| Crystal | Space group | Functional | Infrared intensity sum [km/mol] |
|---|---|---|---|
| Cs3RbCr4Sn4O16 | Cm | ML-r²SCAN+U and HSE06 | 14925 |